| crystal | space group | method | remark | r2SCAN band gap without spin-orbit coupling [eV] |
|---|---|---|---|---|
| K<sub>2</sub>CdBr<sub>2</sub>Cl<sub>2</sub> | I4/mmm | ML-r²SCAN | - | 3.5 |
| francium rubidium bismuth fluoride Fr<sub>2</sub>RbBiF<sub>6</sub> | Fm-3m | ML-r²SCAN | - | 5.3 |
| AgAl(HVO<sub>4</sub>)<sub>2</sub> | P2<sub>1</sub>/c | ML-r²SCAN | - | 2.6 |
| H<sub>5</sub>IO<sub>6</sub> | P2<sub>1</sub>/c | ML-r²SCAN | - | 3.4 |
| beryllium bromide BeBr<sub>2</sub> | Ibam | ML-r²SCAN | - | 5.9 |
| HoCuO2 | P21/c | ML-r²SCAN | 4f levels left out | 1.8 |
| Bi3CoSe6 | P21/m | ML-r²SCAN | - | 0.3 |
| Y2MoSnO8 | I-4 | ML-r²SCAN | - | 2.7 |
| Ra<sub>2</sub>Sn intermetallic | Fm-3m | ML-r²SCAN | - | 0.3 |
| Cs2SnS3 | P-1 | ML-r²SCAN | - | 2.9 |
| YbBe<sub>2</sub>TlInF<sub>8</sub> | Pnma | ML-r²SCAN | - | 0.5 |
| potassium francium thallium fluoride KFrTl<sub>2</sub>F<sub>4</sub> | P1 | ML-r²SCAN | - | 3.6 |
| cesium rubidium indium chloride Cs<sub>7</sub>Rb<sub>2</sub>InCl<sub>12</sub> | R-3m | ML-r²SCAN | - | 4.3 |
| Cs<sub>2</sub>Sn(NH<sub>2</sub>)<sub>6</sub> | P-3 | ML-r²SCAN | - | 3.2 |
| K2CeCu2Se4 | C2/m | ML-r²SCAN | - | 0.3 |
| RbCoTeSe<sub>3</sub> | P2<sub>1</sub>/m | ML-r²SCAN | - | 0.4 |
| cesium copper fluoride Cs<sub>7</sub>Cu<sub>6</sub>F<sub>19</sub> | P2<sub>1</sub>/c | ML-r²SCAN | - | 1.6 |
| Bi<sub>2</sub>Te<sub>2</sub>ICl | P3m1 | ML-r²SCAN | - | 1.3 |
| cesium manganese tin oxide Cs<sub>2</sub>MnSn<sub>3</sub>O<sub>8</sub> | R3m | ML-r²SCAN | - | 1.2 |
| Hg2BiV2O7(PO4) | P21/c | ML-r²SCAN | - | 2.7 |
| Sr2BN2F | Pnma | ML-r²SCAN | - | 3.1 |
| Ba<sub>2</sub>LaTlIn<sub>2</sub>Te<sub>5</sub>S<sub>2</sub> | P1 | ML-r²SCAN | - | 1.7 |
| C<sub>3</sub>H<sub>5</sub>PaO<sub>4</sub> | P2<sub>1</sub>/c | ML-r²SCAN | - | 3.0 |
| rubidium barium bromide Rb<sub>4</sub>BaBr<sub>6</sub> | Cmcm | ML-r²SCAN | - | 4.9 |